Output of a DFT surrogate for possibly hypothetical materials (not simulated directly).

* a-In₀.₈Al₀.₂O₁.₅ on top of GaN: ML-r2SCAN with hybrid band edges (remark: a learned potential made the glass; this method failed a lab check) conduction band discontinuity (barrier for electrons) -1.19 eV
* Ti3Zn6BPd4 (P2221): ML-DFT-r2SCAN bulk resistivity at room temperature 73 μΩ cm